ML-r²SCAN predicts that Tm2S3 (P-421c) (remark: without LO-TO splitting) has a highest zone-center phonon frequency of 337 cm-1.